# Properties predicted by machine learning for materials that may not exist (not first-principles results)

crystal & symmetry & functional & remark & result \\
\hline
Ba$_{3}$TiMnNiO$_{9}$ & No. 164 & ML-r2SCAN+U & - & bulk modulus 131 GPa \\
Ge$_{0.56}$Lu$_{0.32}$Si$_{0.12}$O$_{0.736}$N$_{0.736}$ glass & - & ML-r2SCAN+rVV10 & a learned potential made the glass & density 6.26 g/cm³ \\